Surrogate-model predictions

1. Y2O3, +1 state of interstitial Na atoms, bixbyite: ML-estimated r2SCAN activation energy for migration 1.41 eV
2. ZrO2 (P21/c), Sb migration by the interstitial mechanism, monoclinic, charge +3: surrogate r2SCAN kinetic barrier to long-range diffusion 2.44 eV
3. Al2O3 (C2/m), Cr on interstitial sites in charge state +2, θ-phase: ML-estimated HSE06 diffusion barrier 0.79 eV
4. SnO (P4/nmm), migration of interstitial S, tetragonal, charge -2: surrogate HSE06 migration barrier 0.75 eV
5. β-Ga2O3, As interstitial in the -1 charge state: ML-predicted r2SCAN migration enthalpy 0.5 eV
6. Si, W interstitial, q = +2, diamond-cubic: ML-r2SCAN energy barrier for diffusion (excluding formation) 1.64 eV
7. rutile GeO$_2$, interstitial vanadium diffusion, charge state +3: ML-predicted DFT-r2SCAN migration barrier 1.01 eV
8. rhombohedral YOF, interstitially diffusing Cr [0]: ML-predicted HSE06 migration barrier 1.7 eV